ML estimates for possibly hypothetical materials (not simulated directly):

[ML-r2SCAN+SOC] ordered RbGa₀.₅Al₀.₅S₂ (Fddd, no. 70): CB spin splitting = 0.0 meV
[ML-r2SCAN+SOC] C₈H₉BrN₂O₄ (P1̄, no. 2): CB spin splitting = 0.0 meV
[ML-r2SCAN+SOC] GaLaBaSe₄ (P2₁/m, no. 11): CB spin splitting = 0.0 meV
[ML-r2SCAN+SOC] Ba₂CaSi₂O₁₀S (Pnma, no. 62): CB spin splitting = 0.0 meV
[ML-r2SCAN+SOC] In₂Hg₂Se₅ (P2, no. 3): CB spin splitting = 0.0 meV
[ML-r2SCAN+SOC] ordered Li₀.₅Na₀.₅SrO₂ (P4/mmm, no. 123): CB spin splitting = 0.0 meV
[ML-r2SCAN+SOC] C₃₄H₂₈O₁₆ (P1̄, no. 2): CB spin splitting = 0.0 meV
[ML-r2SCAN+SOC] ZrAgKS₃ (P2₁/m, no. 11): CB spin splitting = 0.0 meV